## Si0.3Sr0.3Al0.26Ta0.14O1.64 glass
an ML model of a learned potential results
specific mass: 4.03 g/cm^3

## LaScP2 [Pmmn]
ML-DFT-HSE06 results
predicted band gap Eg: 0.00 eV